Estimated by a model fitted to DFT

P4/nmm ZrSiS(001) on Fd-3m LaNi2(111) by estimated r2SCAN+rVV10 → work of separation W<sub>sep</sub> 1.69 J/m2